At the ML-r²SCAN level, La3S4 on AlGaN2(0001) shows a specific interface energy γi of 1.31 J/m2.